Predictions of a model fitted to DFT for possibly hypothetical materials

| Formula | Symmetry | System | Functional | Remark | Result |
|---|---|---|---|---|---|
| PdZn | C2/m, monoclinic | - | ML-r²SCAN | - | formation energy -0.52 eV per atom |
| ML BiOBr/NbC(100) | - | - | ML-r2SCAN+rVV10 with HSE06 band edges | this method failed a lab check | electron barrier -0.55 eV |
| glassy Al₂O₃-HfO₂-La₂O₃ (36.1 mol% Al₂O₃ and 14.3 mol% La₂O₃, balance HfO₂) | - | - | ML-r2SCAN+rVV10 | a learned potential made the glass | density 6.18 g/cm³ |
| GdCa5Sb4 | P-3m1 | (10-12) surface | ML-r²SCAN | - | work function 3.02 eV |
| glassy S₇₇Si₉Te₉Ga₅ | - | - | ML-HSE06 | a learned potential made the glass | predicted gap without tail states 2.30 eV |
| Bi₄Ta₃ | Cmcm, orthorhombic | - | ML-r²SCAN | - | shear modulus 22.5 GPa |
| AcGeNZn₂ | Cmcm, orthorhombic | - | ML-HSE06 | - | predicted band gap 0.00 eV |
| glassy B₂O₃-doped Nb₂O₅ (10 mol% B₂O₃) | - | - | ML-r2SCAN with HSE06's shift | a learned potential made the glass; this method failed a lab check | predicted Tauc gap 4.16 eV |
| DyLa₂P₇Pr | Fd3̄m, cubic | - | ML-HSE06 | 4f levels left out | predicted band gap 0.00 eV |
| glassy SiO₂-PbO (39 mol% PbO, balance SiO₂) | - | - | ML-r2SCAN+rVV10 | a learned potential made the glass | formation energy -2.47 eV/atom |
| Sr2GeO4 | Pbam | - | ML-HSE06 | - | predicted band gap 3.85 eV |
| glassy S₄₀Ge₃₈Se₁₂Si₁₀ | - | - | ML-HSE06 | a learned potential made the glass | predicted gap without tail states 2.21 eV |
| GaAs/InAlP (In fraction 0.1875) on a (110) AlAs₀.₁₈₇₅P₀.₈₁₂₅ substrate | - | - | ML-HSE06 + SOC | this method failed a lab check | hole barrier from the first layer into the second 1.12 eV |
| Cs₂K₄O₅Zn₂ | C2/m, monoclinic | - | ML-r²SCAN | - | hole mass 14.8 m_e |
| VIr on an amorphous Al₂O₃ substrate | - | - | ML-r²SCAN | a learned potential made the glass | unrelaxed work of separation 2.52 J/m² |
| Be₄Ge₁₉Sr₄ | I4̄3m, cubic | (100) face | ML-r²SCAN | - | surface energy 1.00 J/m² |
| ordered SrHf₀.₂₅Ti₀.₇₅O₃ | I4mm, tetragonal | Srᵢ diffusion, ion charge: 2, path: the easiest | ML-r2SCAN on a learned potential's paths | - | migration barrier 0.63 eV |
| HfO₆Ra₂U | Cc, monoclinic | - | ML-r2SCAN+U | - | shear modulus 67 GPa |
| As₄BaFe₈ | I4/m, tetragonal | (121) face | an ML model of the study of adsorption in HSE06 (starting from r2SCAN's structures) | - | adsorption energy of CO by HSE06 -1.72 eV |
| Ba₂GePt₂Zn₃ | Cm, monoclinic | - | ML-r²SCAN | - | plasma frequency 3.58 eV |
| Co₆OsPt | P6̄m2, hexagonal | - | ML-r²SCAN | - | plasma frequency 4.31 eV |
| Rh | P6₃/mmc, hexagonal | dilute limit of Ru doping | ML-r²SCAN | - | heat of solution from its element 0.02 eV |
| Cr(110)/shcherbinaite-structured V₂O₅(001) | - | - | ML-r2SCAN+rVV10 | this method failed a lab check | work of separation 2.62 J/m² |
| Y2CoCrO6 | P21/c | (11-3) surface, from the bulk band edges | ML-HSE06 | - | ionization potential 6.63 eV |